Machine-learning estimates, not calculations

surrogate r2SCAN+rVV10 gives TiSi2 (001) (Fddd) deposited on P-AuBr (001) (remark: this method failed a lab check: work of separation) an ideal work of separation of 0.68 J/m². surrogate r2SCAN+rVV10 gives Fm-3m CdO(100) on Pnnm Bi2O2S(110) an ideal work of separation of 0.61 J/m². surrogate r2SCAN+rVV10 predicts that Sc2Si2O7 (110) covered by Ce (111) (remark: this method failed a lab check: a work of adhesion's change between two substrates) has an ideal work of separation of 1.3 J/m². surrogate r2SCAN+rVV10 gives hexagonal Co (10-10) deposited on cubic MgAl2O4 (100) (remark: this method failed a lab check: work of separation) an ideal work of separation of 2.03 J/m². surrogate r2SCAN+rVV10 gives α-Ge3N4 (10-10) deposited on monoclinic As2S3 (010) an ideal work of separation of 0.91 J/m². surrogate r2SCAN+rVV10 gives Pbcn MgNb2O6(100) on Fd-3m Si(110) an ideal work of separation of 1.07 J/m². surrogate r2SCAN+rVV10 predicts that TaN (10-11) (P-62m) deposited on C15 ScNi2 (100) has an ideal work of separation of 3.3 J/m². surrogate r2SCAN+rVV10 gives Pm-3m CoGa(110) on R-3m RbLuSe2(11-20) (remark: this method failed a lab check: work of separation) an ideal work of separation of 0.89 J/m². surrogate r2SCAN+rVV10 predicts that tetragonal FeNi (001) deposited on rhombohedral PtTe (0001) has an ideal work of separation of 1.67 J/m². surrogate r2SCAN+rVV10 gives Sr(001) on GeO2(101) (rutile structure) (remark: this method failed a lab check: a work of adhesion's change between two substrates) an ideal work of separation of 3.25 J/m². surrogate r2SCAN+rVV10 gives tetragonal SrNb4O6 (001) deposited on half-Heusler ZrCoBi (100) (remark: this method failed a lab check: work of separation) an ideal work of separation of 1.6 J/m². surrogate r2SCAN+rVV10 predicts that hexagonal Hf3Al3C5 (0001) deposited on hexagonal Ru2B3 (10-10) has an ideal work of separation of 3.6 J/m².